Estimates, from a fitted model

Columns: ML-estimated band gap E_g [eV]; ML-estimated coefficient of linear thermal expansion [10⁻⁶/K]; ML-estimated thermal conductivity [W/m·K]; ML-estimated bulk modulus [gigapascals]
Sc0.8Dy0.2PO4, 6.85 5.3 6.6 144
Cd<sub>3</sub>B<sub>50</sub>C<sub>8</sub>, 2.17 5.1 27.7 201
PbTe<sub>0.5</sub>Ti<sub>0.028</sub>Se<sub>0.322</sub>S<sub>0.15</sub>, 0.35 20.3 0.90 45.0
Sn<sub>0.91</sub>Ge<sub>0.09</sub>Se, 0.84 16.3 0.95 34.4
Ag<sub>4</sub>TeO<sub>5</sub>, 1.48 14.3 1.36 86
InKSiS<sub>4</sub>, 3.39 17.4 1.24 22.3
Tl<sub>2</sub>ZrTeS<sub>6</sub>, 1.62 15.2 0.71 27.4
YSiNO<sub>1.9</sub>S<sub>0.1</sub>, 4.92 5.2 4.52 137